Rough figures, taken from calculations and perturbed at random

With approximate HSE, we obtain for the complex formed by C incorporated on the O sublattice and F incorporated on the O sublattice in o-HfO2 (Pca21) a transition level above valence band (+2/+1) of 2.35 eV.
With approximate HSE, we obtain for the complex formed by Cl incorporated on the C sublattice and Ti incorporated on the Si sublattice in 4H-SiC (P63mc) a binding energy (positive if they attract) (Cl_C(+1) + Ti_Si(0) → Cl_C–Ti_Si(+1)) of 1.21 eV.